These calculated values have been blurred a little, so none is exact

approximate HSE06 run on β-Si3N4 in P63/m, single Ge atom replacing Si as a nearest neighbour of the N vacancy finished: E_B (neutral) = 1.13 eV
approximate HSE06 run on ferroelectric orthorhombic HfO2, complex of substitutional yttrium on the hafnium sublattice and zirconium on the hafnium site finished: binding energy of the neutral pair = -0.04 eV
approximate HSE06 run on orthorhombic Si2N2O, boron replacing a silicon atom paired with nitrogen on the oxygen site finished: binding energy (positive if they attract) (B_Si(0) + N_O(+1) → B_Si–N_O(+1)) = 1.97 eV
approximate HSE06 run on zinc-blende InP in F-43m, C substituting for P paired with the P vacancy at nearest-neighbour distance finished: fixed-charge binding energy for C_P(-1) + v_P(+1) → C_P–v_P(0) = 0.43 eV
approximate HSE06 run on wurtzite ZnO in P63mc, Ga-on-Zn substitution with the Ga-on-Zn substitution as its nearest neighbour finished: binding energy of the pair in charge state +2 = -0.44 eV
approximate HSE06 run on HfZrO4 in Pc, Ga on Hf's site next to La on Hf's site, an ordered alloy finished: Fermi-level-dependent binding energy at mid-gap = 0.1 eV
approximate HSE06 run on 2H-WS2, Re at a site normally held by W adjacent to O substituting for S (remark: the donor level of Re_W is probably too deep) finished: binding energy of the +1 complex = -0.64 eV
approximate HSE06 run on wurtzite GaN in P63mc, nearest-neighbor pair of oxygen at a nitrogen site and carbon replacing a nitrogen atom finished: complex binding energy for total charge 0 = 0.59 eV